Surrogate-model predictions

* zinc-blende BAs, complex of an As_B substitution and P at an As site: surrogate HSE06 pair binding energy for a Fermi level at mid-gap 0.33 eV
* diamond cubic Si (Fd-3m), Na on Si's site next to interstitial vanadium (V, which isn't a vacancy): ML-predicted HSE06 association energy (Fermi energy at the conduction band edge, positive if bound) 1.53 eV
* zircon (ZrSiO4), P atom occupying a Si site paired with an extra, interstitial C atom: surrogate HSE06 fixed-charge binding energy for P_Si(+1) + C_i(+1) → P_Si–C_i(+2) -0.06 eV
* bulk hexagonal BN, Na interstitial and a single N vacancy on neighbouring sites: estimated HSE06 binding energy (positive if they attract) (between neutral defects) 3.8 eV
* HfZrO4 (Pc), Ga occupying one Zr site in the first coordination shell of one F atom in an interstitial position, an ordered alloy: ML-estimated HSE06 binding energy of the neutral pair 1.22 eV
* zinc-blende ZnS (F-43m), Ta substituting for Zn beside substitutional Ta on the Zn sublattice: ML-predicted HSE06 energy released by the reaction Ta_Zn(+1) + Ta_Zn(+1) → Ta_Zn–Ta_Zn(+2) -0.26 eV
* zinc-blende CdTe, first-neighbour pair formed by Al on the Cd sublattice and C on the Te sublattice: ML-HSE06 binding energy for E_F pinned at the valence band's top 0.23 eV
* InGaZnO4 (P2/m), complex of Te substituting for O and K substituting for Zn at nearest-neighbour separation, an ordered alloy: surrogate HSE06 defect-pair binding energy for K_Zn(-1) + Te_O(0) → K_Zn–Te_O(-1) 0.33 eV
* diamond-cubic Ge, 1NN complex of one Zn atom in place of a host Ge atom with a single Si atom replacing Ge: ML-estimated HSE06 association energy for Si_Ge(0) + Zn_Ge(-2) → Si_Ge–Zn_Ge(-2) -0.05 eV
* α-Al2O3 (R-3c), B_Al-Fe_Al complex: surrogate HSE06 binding energy (positive if they attract) (B_Al(0) + Fe_Al(-2) → B_Al–Fe_Al(-2)) 0.7 eV
* 4H-SiC (P63mc), As on C's site next to Cl on C's site: ML-HSE06 binding energy of the +2 complex -0.28 eV
* bixbyite Sc2O3, F at an interstitial site immediately neighbouring Cl occupying one O site: estimated HSE06 complex binding energy, Cl_O(+1) + F_i(+1) → Cl_O–F_i(+2) 1.37 eV